Machine-learning estimates, not calculations

surrogate r2SCAN+rVV10 gives Pm-3m YAg(110) on R-3m YOF(01-12) (remark: this method failed a lab check: work of separation) a work of separation per unit area of 1.18 J m⁻². surrogate r2SCAN+rVV10 predicts that the P4/mmm CoPt(001)/Cmcm InPO₄(011) interface (remark: this method failed a lab check: work of separation) has a work of separation per unit area of 1.75 J m⁻².